At the ML-r²SCAN level, Ti2LuLiO6 (No. 62) shows a bulk modulus B_0 of 162 GPa.